monolayer ZrS₂/Sb(01-12) by ML-r2SCAN+rVV10 => unrelaxed W_sep 0.4 J/m^2